Approximate values: calculated results with some random noise added.

The short answer is that the approximate HSE06 with spin–orbit coupling ΔE_seg (bulk reference) for S for Ge in the film (site 8, with 9 Ti as neighbours) at a contact of amorphous Ti0.62(Si,Ge)0.38 on Si0.5Ge0.5, sample 3 is -3.3 eV.
For reference, the approximate r2SCAN (Ansatz, unrelaxed) ΔE_seg (bulk reference) for indium replacing silicon at site 4 (surrounded by 1 Ti and 4 Si) in atomic plane 2 of sample 19 of an amorphous Ti0.50Si0.50 contact on silicon is about -0.9 eV.
For the ΔE_seg (bulk reference) of silicon contacted by amorphous Ti0.50Si0.50 (sample 7) with Sb in place of Si at site 1 of plane 3 (4 neighboring Si atoms), approximate r2SCAN (VASP, relaxed, spin orbit: False) yields 0.15 eV.
If you need the ΔE_seg (bulk reference) for arsenic replacing silicon at site 1 (surrounded by 1 Mo and 4 Si) in atomic plane 1 of sample 1 of an amorphous Mo0.33Si0.67 contact on silicon, approximate r2SCAN (VASP, unrelaxed) gives -0.17 eV.
Result for silicon contacted by amorphous Ti0.50Si0.50 (sample 10) with In in place of Si at site 2 of plane 3 (4 neighboring Si atoms), approximate r2SCAN (VASP, relaxed, spin orbit: False) level, ΔE_seg (bulk reference): -1.24 eV.
Going by approximate HSE06 with spin–orbit coupling, the ΔE_seg (bulk reference) for the Sn impurity occupying Si site 1 in the amorphous Ti0.50Si0.50 contact film on Si (sample 7, neighbouring atoms: 3 Ti and 2 Si) should be about -1.01 eV.
Based on approximate r2SCAN (VASP, relaxed), the ΔE_seg (bulk reference) for In for Si in plane 3 (site 2, with 1 Ge and 3 Si as neighbours) at a contact of amorphous Ti0.33(Si,Ge)0.67 on Si0.5Ge0.5, sample 4 is estimated at -0.57 eV.
The approximate r2SCAN (VASP, relaxed) functional places the ΔE_seg (bulk reference) for tin replacing silicon at site 3 (surrounded by 1 Ti and 4 Si) in atomic plane 2 of sample 1 of an amorphous Ti0.62Si0.38 contact on silicon at about -0.49 eV.
Within approximate r2SCAN (VASP, unrelaxed, cutoff ev: 450, datasets: semicore, k points: 6), the ΔE_seg (bulk reference) for silicon contacted by amorphous Ti0.33Si0.67 (sample 4) with Ga in place of Si at site 2 of plane 2 (4 neighboring Si atoms) comes to -0.5 eV.
Approximate r2SCAN (VASP, relaxed, spin orbit: False) ΔE_seg (bulk reference) for In for Si in plane 5 (site 1, with 2 Ge and 2 Si as neighbours) at a contact of amorphous Ni0.50(Si,Ge)0.50 on Si0.5Ge0.5, sample 3: -0.06 eV.
The predicted ΔE_seg (bulk reference) for silicon contacted by amorphous Ti0.50Si0.50 (sample 14) with S in place of Si at site 1 of plane 2 (4 neighboring Si atoms), using approximate r2SCAN (VASP, unrelaxed), is about -1.29 eV.
